Machine-learning estimates for materials that may not exist (not simulated directly)

Within ML-DFT-r2SCAN, BeGa7Fe7Pt15 in Immm (remark: probably metallic, and in good metals electrons carry most of the heat) is found to have a minimal lattice thermal conductivity (k_min) of 0.817 W/m-K.